- monolayer WSSe (Se side down) on Ta(111): ML-r2SCAN+rVV10 work of adhesion W_adh for rigid separation 1.20 J m⁻²
- Sr10As2S7 in C2/m, neutral Va_S, S-rich limit: ML-r2SCAN formation enthalpy 5.26 eV
- Ta4IrP in P4/mcc: ML-r2SCAN rigidity modulus 115 GPa
- ScCoRhMn in P2_1/m: ML-r2SCAN bulk modulus B 133 GPa